Estimates for ideal, clean interfaces

Formula; Theory; Work per unit area to separate the interface into two free surfaces [J/m²]
P6422 TaSi2(10-10) on P-6m2 ZrTe(11-20); ML-predicted r²SCAN+rVV10; 2.4
I4/mmm Pt2Si(112) on Fm-3m LuS(100); ML-predicted r²SCAN+rVV10; 2.7
F-43m ZnS(110) on Pa-3 MgSe2(110); ML-predicted r²SCAN+rVV10; 0.6
trigonal HfS₂(0001)/δ-ZnCl₂(100) interface; ML-predicted r²SCAN+rVV10; 0.3